Rough figures, taken from calculations and perturbed at random.

Estimated segregation energy from the bulk for the tin impurity in a cavity of the amorphous Ti₀.₅₀Si₀.₅₀ overlayer at its contact with the silicon substrate (site 1, neighbouring 4 Ti and 5 Si, sample 23) (approximate r2SCAN (Ansatz, on VASP's structure)): about -0.19 eV.
The approximate r2SCAN (VASP, relaxed) segregation energy from the bulk for the B-for-Si substitution at plane 4, site 1 (4-fold coordinated by Si) in a-Ti₀.₅₀Si₀.₅₀-on-Si contact sample 6 is about -0.63 eV.
The approximate HSE06 + spin-orbit coupling segregation energy from the bulk for Sb for Ge in plane 2 (site 7, with 1 Ti, 2 Ge and 1 Si as neighbours) at a contact of amorphous Ti0.50(Si,Ge)0.50 on Si0.5Ge0.5, wide sample 9 is -1.67 eV.
As for the S-doped a-Ti₀.₃₃(Si,Ge)0.67-on-Si₀.₅Ge₀.₅ contact (sample 1, dopant on Ge site 4 in layer 1, 4 neighboring Ge), the segregation energy from the bulk with approximate r2SCAN (VASP, relaxed) comes out at -1.47 eV.
The approximate r2SCAN (VASP, relaxed) functional places the segregation energy from the bulk for antimony replacing silicon at site 3 (surrounded by 2 Ti and 4 Si) in atomic plane 2 of sample 14 of an amorphous Ti₀.₅₀Si₀.₅₀ contact on silicon at -1.08 eV.
For Ga for Ge in the film (site 4, with 3 Ti, 2 Ge and 2 Si as neighbours) at a contact of amorphous Ti0.33(Si,Ge)0.67 on Si0.5Ge0.5, sample 3, the segregation energy from the bulk expected from approximate HSE06 + spin-orbit coupling is about -0.88 eV.
Result for P substituting for Si in atomic plane 2 of the interface between amorphous Ni₀.₅₀(Si,Ge)0.50 and Si₀.₅Ge₀.₅ (site 1, coordinated by 3 Ge and 1 Si, sample 4), approximate HSE06 + spin-orbit coupling level, segregation energy from the bulk: about -1.25 eV.
The approximate r2SCAN (VASP, relaxed, k points: 4) number for the segregation energy from the bulk of gallium incorporated on the silicon site surrounded by 3 Ti, 2 Ge and 1 Si (plane 1, site 1) in sample 3 of Si₀.₅Ge₀.₅ contacted with amorphous Ti₀.₆₂(Si,Ge)0.38 is about -0.4 eV.
For a system consisting of As for Ge in the film (site 2, with 4 Ti, 1 Ge and 1 Si as neighbours) at a contact of amorphous Ti0.62(Si,Ge)0.38 on Si0.5Ge0.5, sample 2, the approximate HSE06 + spin-orbit coupling segregation energy from the bulk is about -1.46 eV.
